# Approximate values from a learned model (not calculations)

ML-r²SCAN with hybrid band edges run on a-Pr₀.₈Hf₀.₂O₀.₉₇N₀.₄₂/4H-SiC (remark: a learned potential made the glass; this method failed a lab check; 4f levels left out) finished: conduction-band offset (insulator minus the semiconductor) = -0.2 eV
ML-r²SCAN with hybrid band edges run on a-Al₀.₆Si₀.₄Se₀.₃₈N₀.₈₈/Ge (remark: a learned potential made the glass; this method failed a lab check) finished: conduction-band offset (insulator minus the semiconductor) = 2.1 eV